Machine-learning estimates, not calculations

ML-estimated HSE06 run on wurtzite GaN, F_N-Hf_Ga pair (remark: shallow levels aren't counted) finished: transition level above valence band (+3/+1) = 1.89 eV
ML-HSE06 run on alpha-Al₂O₃ [R3̄c, no. 167], Be_Al-P_O pair (remark: shallow levels aren't counted) finished: transition level above valence band (+2/0) = 2.79 eV
estimated HSE06 run on monoclinic ZrO2 [P21/c], Ag on Zr's site next to Ba on Zr's site (remark: shallow levels aren't counted) finished: transition level above valence band (-2/-3) = 1.85 eV
surrogate HSE06 run on baddeleyite-type HfO₂, Ag_Hf-Si_O pair (remark: shallow levels aren't counted) finished: transition level above valence band (+1/-1) = 3.38 eV
ML-predicted HSE06 run on 4H-SiC [P6₃mc, no. 186], Ru_Si-Niᵢ pair (remark: shallow levels aren't counted) finished: transition level above valence band (0/-1) = 2.1 eV